{"compound": "Ag3Ti3RbO11", "space_group": "C2/m", "method": "ML-HSE06", "estimated energy gap [eV]": 1.97}
{"compound": "Dy5Cs5Te4S6", "space_group": "I4_1md", "method": "ML-r2SCAN", "r2SCAN-BTE orientationally averaged lattice thermal conductivity at 300 K in the isotopically pure limit [W m-1 K-1]": 0.99}
{"compound": "Nb", "space_group": "Im-3m", "system": "dilute W solute", "method": "ML-r2SCAN", "enthalpy of solution from the pure element [eV]": -0.05}
{"compound": "silver niobate/lead titanate heterostructure, strained to YInO3 (001)", "method": "an ML model of a dielectric-dependent hybrid + spin-orbit coupling", "remark": "this method failed a lab check", "ΔEc (PbTiO3 relative to AgNbO3) [eV]": 0.42}
{"compound": "amorphous Si-La-O (cation ratio Si:La = 84:16)", "method": "an ML model of a learned potential", "mass density (ρ) [g/cm^3]": 2.84}
{"compound": "arsenic(0001)/monolayer molybdenum disulfide contact", "method": "ML-r2SCAN+rVV10 with HSE06 band edges", "remark": "this method failed a lab check", "electron injection barrier [eV]": 0.28}
{"compound": "CuBaSF", "space_group": "P4/nmm", "system": "(102) surface plane, from the bulk band edges", "method": "ML-HSE06", "ionisation energy [eV]": 3.90}
{"compound": "Cu7CdRb7K7GeAs9", "space_group": "I4", "method": "ML-r2SCAN+rVV10, quasi-harmonic to first order", "mean linear thermal expansion coefficient at 300 K from r2SCAN [10⁻⁶/K]": 24.1}
{"compound": "PbCa2SrS4", "space_group": "P2/m", "system": "300 K", "method": "ML-r2SCAN+rVV10", "κ_lat without phonon-isotope scattering [W m-1 K-1]": 3.02}
{"compound": "V16Cd3Re6Ru9O38", "space_group": "P4/mmm", "method": "ML-r2SCAN", "elastic shear modulus [GPa]": 107}
{"compound": "Hf2Ni on Si(111), with segregated P", "method": "ML-r2SCAN with HSE06 band edges", "remark": "this method failed a lab check", "electron injection barrier [eV]": 0.40}
{"compound": "Ca4Ni", "space_group": "Cmce", "system": "neutral Ni vacancy, Ni-rich", "method": "ML-r2SCAN+rVV10", "formation enthalpy [eV]": 0.34}
{"compound": "NbLaSr2O6", "space_group": "C2/m", "method": "ML-DD-RSH-CAM with spin-orbit coupling", "estimated energy gap [eV]": 6.00}
{"compound": "AlCu2Y5", "space_group": "I4/mcm", "method": "ML-PBEsol", "elastic shear modulus [GPa]": 19.2}
{"compound": "La7S10", "space_group": "Cc", "system": "(110) surface", "method": "ML-r2SCAN", "E_ads(N) from r2SCAN [eV]": -1.41}
{"compound": "Co3Ga2V3BaO14", "space_group": "C2/m", "method": "ML-r2SCAN+U", "K0 [GPa]": 115}
{"compound": "film of Y0.7Zr0.3O1.41N0.16 on Ge7Sn", "method": "ML-r2SCAN with hybrid band edges", "remark": "a learned potential made the glass; this method failed a lab check", "ΔEc (Y0.7Zr0.3O1.41N0.16 relative to Ge7Sn) [eV]": 2.69}
{"compound": "PbSb4Te7", "space_group": "P-3m1", "system": "(01-11) surface", "method": "ML-r2SCAN+rVV10", "ionisation energy [eV]": 4.85}
{"compound": "MoTaRuO6", "space_group": "P4_2nm", "method": "ML-r2SCAN+U", "hole effective mass [m0]": 3.4}
{"compound": "Nb2SiB2", "space_group": "Pmmn", "system": "Si diffusing interstitially, path: the easiest", "method": "ML-r2SCAN on a learned potential's paths", "migration barrier [eV]": 0.82}
{"compound": "ZnBeSe2", "space_group": "P41212", "method": "ML-r2SCAN", "ε∞ (r2SCAN)": 5.85}
{"compound": "Si0.53125Ge0.46875/Ge on GaAs(110)", "method": "ML-HSE06 + spin-orbit coupling", "remark": "this method failed a lab check", "ΔEc (Ge relative to Si0.53125Ge0.46875) [eV]": 0.16}
{"compound": "amorphous Al39La32Si29 oxynitride with 50% N", "method": "ML-r2SCAN", "remark": "a learned potential made the glass", "εs": 15.4}
{"compound": "Bi3Tl2CsF12", "space_group": "R-3m", "method": "ML-r2SCAN", "conduction-band effective mass [m0]": 1.47}
{"compound": "TiAg3CsSe4", "space_group": "R3m", "method": "ML-HSEsol", "estimated energy gap [eV]": 2.27}
{"compound": "NbZrSi2SbSe", "space_group": "I-4", "system": "(100) surface plane", "method": "ML-r2SCAN+rVV10", "surface energy γ [J/m²]": 1.35}
{"compound": "MgThSbN", "space_group": "P3m1", "method": "ML-r2SCAN", "estimated energy gap [eV]": 1.29}
{"compound": "BeCo2GeS4", "space_group": "I-42m", "system": "300 K", "method": "ML-r2SCAN", "κ_lat without phonon-isotope scattering [W m-1 K-1]": 14.7}
{"compound": "InHfNbO6", "space_group": "P-31c", "method": "ML-r2SCAN", "ε∞ (r2SCAN)": 4.80}
{"compound": "Al2Ba6N6H3F", "space_group": "P-1", "method": "ML-SCAN", "estimated energy gap [eV]": 1.90}
{"compound": "PbKBr3", "space_group": "Cmcm", "method": "ML-HSEsol", "high-frequency dielectric constant": 3.84}
{"compound": "Mn2(SO4)3", "space_group": "P21/c", "system": "(011) surface", "method": "ML-r2SCAN+U+rVV10", "surface energy γ [J/m²]": 0.56}